Estimates, from a fitted model

Columns: ML-estimated Poisson's ratio; ML-estimated formation enthalpy [eV atom⁻¹]; ML-estimated Young's modulus [GPa]; ML-estimated melting point T_m [K]
Nd₂BaGa₂O₇ (neodymium barium gallium oxide) = 0.27 -3.1 185 1853
Ce₆Ga₂₃N (cerium gallium nitride) = 0.25 -0.53 110 1205
Sm₀.₂₅Tb₀.₇₅ intermetallic = 0.28 -0.05 52 1391
SbBr₅ (antimony pentabromide) = 0.27 -0.47 11.8 317
KTl intermetallic = 0.30 -0.21 16.6 659
AgCl₀.₉₅I₀.₀₅ = 0.42 -0.64 20.4 704